Estimates, from a fitted model

# ML-estimated bandgap [eV]; ML-estimated Debye temperature [K]; ML-estimated compression modulus [GPa]
NiBi2S4: 0.62, 209, 41.5
Ni3Al2Si6O18: 5.08, 667, 126
Li2SWO6: 4.47, 338, 38.3
cubic In0.1Ga0.9Sb (F-43m, No. 216): 0.62, 260, 56
Na2S0.96Te0.04: 2.39, 352, 29.9
Ag2S0.43Se0.57: 0.50, 154, 62
AsRu4In2Ge4: 0.27, 333, 144
CeCr3(BO3)4: 3.03, 628, 181